A fitted model's guesses for real and hypothetical materials:

MgRh contact on H-terminated diamond(001) / ML-r2SCAN / interface energy 1.5 J/m2
Eu contact on β-Ga2O3(001) / ML-r2SCAN / interface energy -4.9 J/m2
RuO2 contact on Ga2AsP(001) / ML-r2SCAN / interface energy -1.7 J/m2
V3Sb contact on ZnO(0001) / ML-r2SCAN / interface energy -0.9 J/m2
NiAs2 contact on AlGaN2(000-1) / ML-r2SCAN / interface energy 2.2 J/m2
Hf2Ga3 contact on Ga2AsSb(001) / ML-r2SCAN / interface energy 0.8 J/m2
Hf contact on GaN(000-1) / ML-r2SCAN / interface energy -3.4 J/m2
La2Sb contact on α-Ga2O3(0001) / ML-r2SCAN / interface energy -4.6 J/m2
ScGa2 contact on 4H-SiC(000-1) / ML-r2SCAN / interface energy 1.5 J/m2
RuB2 contact on 3C-SiC(001) / ML-r2SCAN / interface energy 2.1 J/m2
Hf3Si2 contact on AlGaN2(0001) / ML-r2SCAN / interface energy 0.1 J/m2
PdSn3 on InP(110) / ML-r2SCAN / interface energy 0.6 J/m2
Mo2C contact on β-Ga2O3(001) / ML-r2SCAN / interface energy 2.2 J/m2
Ta3B4 on Si(001) / ML-r2SCAN / interface energy 1.8 J/m2
TaB contact on GaN(0001) / ML-r2SCAN / interface energy 1.7 J/m2
WB2 contact on 3C-SiC(001) / ML-r2SCAN / interface energy 2.1 J/m2
NiAl contact on Ge(111) / ML-r2SCAN / interface energy 1.1 J/m2
Ti4P3 contact on 6H-SiC(000-1) / ML-r2SCAN / interface energy 2.0 J/m2
AuSn on Ge(111) / ML-r2SCAN / interface energy 0.5 J/m2
Ti3SiC2 contact on 6H-SiC(0001) / ML-r2SCAN / interface energy 0.4 J/m2
WNi4 contact on 4H-SiC(000-1) / ML-r2SCAN / interface energy 1.3 J/m2
YIr contact on AlGaN2(0001) / ML-r2SCAN / interface energy 0.9 J/m2
TaSi2 on N-terminated diamond(111) / ML-r2SCAN / interface energy 5.1 J/m2
ZrAg contact on In2AsP(110) / ML-r2SCAN / interface energy -0.9 J/m2
RhBi2 contact on GaAs(001) / ML-r2SCAN / interface energy 0.7 J/m2
WC contact on ZnO(10-10) / ML-r2SCAN / interface energy 2.4 J/m2
CaAu5 contact on F-terminated diamond(001) / ML-r2SCAN / interface energy -3.6 J/m2
NbAu2 on GaAs(110) / ML-r2SCAN / interface energy 1.1 J/m2
V5Si3 contact on AlSb(001) / ML-r2SCAN / interface energy 1.7 J/m2
Mo3Ge contact on InGaAs2(001) / ML-r2SCAN / interface energy 1.3 J/m2
Ni2Ge contact on InAs(110) / ML-r2SCAN / interface energy 1.0 J/m2
Ti3Pt5 contact on GaAs(001) / ML-r2SCAN / interface energy 1.0 J/m2